Approximate values: calculated results with some random noise added.

For reference, the approximate HSE06 (Ansatz, on a learned potential's structure, coarse mesh) ΔE$_{seg}$ per defect for Σ9(114) Cu GB + S_Cu (loose site) is about 0.0 eV.
Checked the approximate PBE0 (+2/+1) defect level above the top of the valence band for a F–vacancy defect pair (F$_{O}$–V$_{Al}$) in rhombohedral lanthanum aluminium oxide (remark: the host may rearrange around F_O–v_Al(+2); the host may rearrange around F_O–v_Al(+1)) and got 0.8 eV.
If approximate r2SCAN+rVV10 with HSE06 band edges is used for GaTe on HgI2, the resulting ΔE$_c$ (top layer relative to the bottom layer) is about 0.0 eV.
Density functional theory with approximate HSE06 hybrid DFT puts the energy of segregation from the silicon interior to the interface for C in place of Ge or Si at the interface of Si on Si0.75Ge0.25(001) (1.66×10¹⁴ per cm²) (remark: the alloy is an ordered stand-in) at -0.03 eV.
In the approximate r2SCAN meta-GGA description of migration of the Be$_{Zn}$–V$_{Zn}$ pair in zinc-blende ZnTe (-2 charge state), the E$_m$ (3D) is 1.57 eV.
We consider a Zn–vacancy defect pair (Zn$_{Ga}$–V$_{N}$) in alpha-gallium mononitride, for which the approximate r2SCAN meta-GGA pair binding energy ((Zn$_{Ga}$–V$_{N}$)[0] from Zn$_{Ga}$[-1] + V$_{N}$[+1], energy cost of separating the pair) is about 0.79 eV.
Here the ΔE$_v$ (first layer relative to the second layer) for Al0.1875Ga0.8125Sb/InAs0.75Sb0.25 on GaSb(001) is given by approximate HSE06 with spin–orbit coupling as about 0.29 eV.
The entry for a substitutional Ti impurity at the Hf site in zircon-type hafnium(IV) silicate records the approximate PBE0 (+1/0) defect level above the top of the valence band as about 0.4 eV.
For the (+3/+1) defect level above the top of the valence band for a Ge–vacancy defect pair (Ge$_{Y}$–V$_{O}$) in C-type yttrium sesquioxide, the approximate r2SCAN meta-GGA value is 1.99 eV.
Next is migration of the Zr$_{Ga}$–V$_{Ga}$ pair in β-gallium sesquioxide (-2 charge state) (remark: r2SCAN's barrier changed by -0.36 eV from the smaller supercell to the larger, so it may not be converged in the cell's size), where approximate r2SCAN meta-GGA puts the two-dimensional migration barrier ΔE$_m$ in the (0 0 1) plane (upper limit) at about 2.86 eV.
For a PtSe$_2$/SnSb$_2$Te$_4$ van der Waals heterostructure (remark: this method failed a lab check: barrier for holes), we find the approximate r2SCAN+rVV10 with HSE06 band edges ΔE$_v$ (bottom layer relative to the top layer) to be about 0.8 eV.
System: a Ca–Ca defect pair (Ca$_{Y}$–Ca$_{Y}$) in cubic yttrium sesquioxide (Ia$\bar{3}$); functional: approximate HSE06 hybrid DFT; pair binding energy (neutral pair from neutral constituents, energy cost of separating the pair): 0.41 eV.
For the band offset shift (Al$_{0.5}$Ga$_{0.5}$As − GaAs) of In_Al or In_Ga at the Al$_{0.5}$Ga$_{0.5}$As/GaAs(001) interface (0.78×10¹⁴ cm⁻²), approximate r2SCAN meta-GGA yields about 0.01 eV.
As for Hf on Ga's site next to interstitial O in β-Ga2O3 (C2/m), the metastable (0/-1) defect level below the bottom of the conduction band with approximate HSE06 hybrid DFT comes out at about 1.40 eV.
With approximate r2SCAN+rVV10 with HSE06 band edges, the ΔE$_c$ (film relative to the substrate) for a stannite Cu$_2$CdGeTe$_4$(001)/tetragonal GeO$_2$(100) stack is about 0.9 eV.
With exchange and correlation described by approximate r2SCAN meta-GGA, the segregation energy E$_{seg}$ from the Si$_{0.5}$Ge$_{0.5}$ interior for Si$_{0.5}$Ge$_{0.5}$ on (001) Si with Sb substitution for either Ge or Si at the interface (1.69×10¹⁴ cm⁻²) (remark: the alloy is an ordered stand-in) is -0.10 eV.
